Crystal	Symmetry	Functional	Im ε_inter at ħω = 1.25 eV
YMoRu	Imma, orthorhombic	ML-r²SCAN	42
Ni5Pd4	I4/mmm, tetragonal	ML-r²SCAN	34
Ba2Au6MgAl	C2/m, monoclinic	ML-r²SCAN	25
LiCo2Si	Fm-3m, cubic	ML-r²SCAN	24
Ca2Au3Al4Ge2	Cmmm	ML-r²SCAN	18
Bi6AsP	Immm	ML-r2SCAN+rVV10	71
SrZn2Mn2	P3m1, trigonal	ML-r²SCAN	26
Sc4AgAs2Al	R-3m, rhombohedral	ML-r²SCAN	18
Ca2Pt2Ge	Fdd2, orthorhombic	ML-r²SCAN	26
GaRhZn3	P2_1/m, monoclinic	ML-r²SCAN	28
Au4RhCu2Ga	R-3m, rhombohedral	ML-r²SCAN	24
MgSc2Al8GaBi2	P4/mmm, tetragonal	ML-r²SCAN	44
Rh2Ir3	R-3m, rhombohedral	ML-r²SCAN	46
Sr2Ag3B4Pd	P-4m2, tetragonal	ML-r²SCAN	20
La3Rh2As3	Cmcm	ML-r²SCAN	15
Ti2In4AgPt4Rh	C2, monoclinic	ML-r²SCAN	33
Zr3AuIr2In3	P-62m, hexagonal	ML-r²SCAN	32
Co2Si	P6_3/mmc, hexagonal	ML-r²SCAN	30
Ca2ZnHf	Fm-3m, cubic	ML-r²SCAN	24
LaIn12	I4/mmm, tetragonal	ML-r²SCAN	61
TaMnGa2	F-43m, cubic	ML-r²SCAN	32
CaSb2Zn2C	P4/mmm, tetragonal	ML-r²SCAN	11
La2Rh3NiGa4	P-4m2, tetragonal	ML-r²SCAN	27
Ta2Tc2Sn3B2Sb3	P2	ML-r²SCAN	21
TmSnTe	P4/nmm, tetragonal	ML-r2SCAN+rVV10	10
Sc2Ni2Al	Pmmm, orthorhombic	ML-r²SCAN	27
Ba2Rh5GaP2	P4/mbm, tetragonal	ML-r²SCAN	21
ScZn17Co2Ir3	I4/mmm, tetragonal	ML-r²SCAN	36
Mg2TiPt3	P4/mmm, tetragonal	ML-r²SCAN	33
La2Pt3Zn4Al	P-4m2, tetragonal	ML-r²SCAN	28
Li2CdSn	F-43m, cubic	ML-r²SCAN	13
Sr4Si3Al	Pmm2, orthorhombic	ML-r²SCAN	9